# Neural-network predictions for real and hypothetical materials

With ML-DFT-r2SCAN, we obtain for Ge31Si13Se56 glass (remark: a learned potential made the glass) a static dielectric constant of 13.3. With ML-r2SCAN+rVV10, we obtain for BaSr3Ni2P4 [Pmma, No. 51] a bulk modulus of 60 GPa. Calculations on Ba2YGaS5 [P-1] with ML-r2SCAN+rVV10 yield a mean lattice thermal conductivity with one isotope of each element at 300 K by the Boltzmann equation in r2SCAN of 1.99 W/(m K). Calculations on Ti3Cu on an a-HfSiO4 substrate, with 2 interfacial O atoms per nm² with ML-DFT-r2SCAN (remark: a learned potential made the glass; this method failed a lab check) yield an effective work function of 3.99 eV. With ML-DFT-HSE06, we obtain for Pr on Sr's site in Ba5SrO6 [C2/m] (remark: further charges may be stable; 4f levels left out) a transition level above valence band (+1/0) of 3.49 eV. With ML-r2SCAN+rVV10, we obtain for cubic Cs(110)/orthorhombic Ag3PS4(110) (remark: this method failed a lab check) a work of separation of 0.88 J/m². With ML-DFT-r2SCAN, we obtain for a neutral vacant germanium site (Va_{Ge}) in Cr2GeC [P63/mmc, No. 194] (Ge-rich) a formation energy of 1.07 eV. With ML-DFT-r2SCAN, we obtain for Sr6CaHf(LaO3)6 [R-3, No. 148] (remark: without LO-TO splitting) a highest zone-center phonon of 601 cm-1. With ML-r2SCAN+rVV10, we obtain for trigonal SrZn2P2(10-11)/tetragonal ZrO2(101), coincidence cell 2 (remark: this method failed a lab check) a work of separation of 0.71 J/m². With ML-DFT-r2SCAN, we obtain for ScGa2 [Cmcm, No. 63] a resistivity at 300 K of 23.3 μΩ cm. With ML-DFT-r2SCAN, we obtain for Gd5Pd2Mn2 [Amm2, No. 38] a predicted band gap of 0.00 eV. With ML-DFT-HSE06, we obtain for Zn2BeS3 [Cmc21, No. 36] a predicted band gap of 4.30 eV. Calculations on a single tin impurity atom in bcc Cr with ML-DFT-r2SCAN yield a heat of solution from its element of 1.06 eV. Calculations on a single tungsten impurity atom in Sb [R-3m, No. 166] with ML-r2SCAN+rVV10 yield a heat of solution from its element of 3.23 eV. With ML-r2SCAN+rVV10, we obtain for Pnma NiSi(001) on P63/m LaBr3(10-10) (remark: this method failed a lab check) a work of separation of 0.33 J/m². With ML-r2SCAN+rVV10, we obtain for Cs4BaSr3Sb2P2 [Cmm2, No. 35] a predicted band gap of 1.28 eV. Calculations on GaCrSe3 [Pnma, No. 62] with ML-DFT-HSE06 yield a predicted band gap of 1.96 eV. With ML-HSE06 + spin-orbit coupling, we obtain for MgS0.3125Te0.6875/Al0.5625Ga0.4375As0.4375Sb0.5625 on InP(110) (remark: this method failed a lab check) an electron barrier from the first layer into the second of -0.05 eV. With ML-r2SCAN+rVV10 and HSE06, we obtain for K2CoSe2 [Ibam, No. 72] a static dielectric constant of 6.9. Calculations on a Zn(0001) coating on matlockite-type BiOCl(001) with ML-r2SCAN+rVV10 with HSE06 band edges yield an electron barrier of -0.02 eV. With ML-r2SCAN+rVV10, we obtain for a neutral vacant lithium site (Va_{Li}) in RaLiSb [P63/mmc, No. 194] (Li-rich) a formation energy of 1.63 eV. Calculations on 71.8TiO2-28.2P2O5 glass (mol%) with ML-DFT-r2SCAN (remark: a learned potential made the glass) yield a static dielectric constant of 13.6. With ML-r2SCAN+rVV10, we obtain for a Cu3Au(111) coating on antifluorite-type Na2O(110) (remark: this method failed a lab check) a work of separation of 1.08 J/m². Calculations on interstitial Tl in TlErS2 [R-3m] (in the growth that favours it most) with ML-r2SCAN with HSE06 band edges (remark: further charges may be stable) yield a formation energy with Fermi level in mid gap of 2.17 eV.